Estimated by a model fitted to DFT

Formula  Theory  Remark  Ideal work of separation [J m⁻²]
cubic Mo3Si(100)/orthorhombic Sr2SnS4(010)  ML-predicted r²SCAN+rVV10  this method failed a lab check: work of separation  1.67
hexagonal NiSb(10-10)/orthorhombic Na2PtO2(011)  ML-predicted r²SCAN+rVV10  this method failed a lab check: work of separation  0.81
hexagonal InN(11-20)/cubic GaN(111)A  ML-predicted r²SCAN+rVV10  -  2.54
P4/nmm BiOCl(001) on Pnma YScO3(100)  ML-predicted r²SCAN+rVV10  -  0.38
cubic V3Ge(100)/rhombohedral Ni3Se2(10-11)  ML-predicted r²SCAN+rVV10  -  2.66
β-WP2(010)/bcc Na(110)  ML-predicted r²SCAN+rVV10  -  1.44
P-4m2 Ga2AsP(112) [zincblende (110)] on Pnma PrScO3(100)  ML-predicted r²SCAN+rVV10  -  1.44
Pm-3m YZn(100) on Fm-3m Au(110)  ML-predicted r²SCAN+rVV10  -  3.77
orthorhombic Ir2Si(001)/cubic CoSi2(111)  ML-predicted r²SCAN+rVV10  -  3.51
orthorhombic Ca3SiO(001)/cubic SiGe(110)  ML-predicted r²SCAN+rVV10  -  1.69
bcc Cs(111)/hexagonal WC(10-11)  ML-predicted r²SCAN+rVV10  -  0.76
fcc Au(110)/Mn5Si3-type Y5Si3(10-10)  ML-predicted r²SCAN+rVV10  -  3.51
P63/mmc Os(10-10) on R-3m Sr3P2O8(0001)  ML-predicted r²SCAN+rVV10  this method failed a lab check: work of separation  0.7
tetragonal Mo2B(211)/cubic YbHg(110)  ML-predicted r²SCAN+rVV10  -  2.72
P63/mmc V2GaC(10-10) on Ibam Ba2ZnBi2(110)  ML-predicted r²SCAN+rVV10  this method failed a lab check: work of separation  0.84
fluorite CaF2(110)/orthorhombic Sr2PdO3(001)  ML-predicted r²SCAN+rVV10  -  1.36